Surrogate-model predictions

{"compound": "Pm-3m Pd3Sn(110) on Im-3m W(110)", "method": "ML-r2SCAN+rVV10", "work of interfacial separation [J/m2]": 4.5}
{"compound": "La(111)/KCl(001) interface", "method": "ML-r2SCAN+rVV10", "remark": "this method failed a lab check: a work of adhesion's change between two substrates", "work of separation (WoS) [J/m2]": 0.4}
{"compound": "Fm-3m AcH2(111) on C2/m TaSb2(001)", "method": "ML-r2SCAN+rVV10", "work of interfacial separation [J/m2]": 1.8}
{"compound": "ZnF2(100) on top of trigonal SiO2(10-10)", "method": "ML-r2SCAN+rVV10", "work of interfacial separation [J/m2]": 2.6}
{"compound": "ZrMo2(110) on top of Ti2GaC(0001)", "method": "ML-r2SCAN+rVV10", "work of interfacial separation [J/m2]": 3.9}
{"compound": "tetragonal HfO2(100) on top of Y3GaO6(110)", "method": "ML-r2SCAN+rVV10", "work of interfacial separation [J/m2]": 2.1}
{"compound": "Nb(110) on Ca-ended CaSnO3(010) (orthorhombic perovskite structure)", "method": "ML-r2SCAN+rVV10", "remark": "this method failed a lab check: a work of adhesion's change between two substrates", "work of separation (WoS) [J/m2]": 1.7}
{"compound": "Al(111) on top of Hf3Te2(001)", "method": "ML-r2SCAN+rVV10", "work of interfacial separation [J/m2]": 0.4}
{"compound": "Ge(111) on top of GdTaO4(010)", "method": "ML-r2SCAN+rVV10", "work of interfacial separation [J/m2]": 0.7}
{"compound": "Ho(0001) on top of NaI(100)", "method": "ML-r2SCAN+rVV10", "remark": "this method failed a lab check: work of separation", "work of interfacial separation [J/m2]": 0.4}
{"compound": "tetragonal MoO2(100) on top of Hf3AlN(001)", "method": "ML-r2SCAN+rVV10", "work of interfacial separation [J/m2]": 3.2}
{"compound": "TiAl3(112) on top of Ta2N(10-10)", "method": "ML-r2SCAN+rVV10", "work of interfacial separation [J/m2]": 3.8}